Formula & Space group & Functional & Remark & Result \\
\hline
two-layer TiSiTe & - & ML-r²SCAN+rVV10 & this method failed a lab check & work of adhesion (W$_{ad}$) 0.46 J/m^2 \\
BSn$_{2}$ & P6$_{3}$mc & ML-DFT (LDA) & - & bulk modulus B 72 GPa \\
MgMo$_{2}$N$_{4}$H$_{2}$ & P$\bar{3}$m1 & ML-DFT-r2SCAN & - & hole mass 0.7 m_0 \\
BaSrInF$_{7}$ & P2$_{1}$/c & ML-r²SCAN+U & - & rigidity modulus 24 GPa \\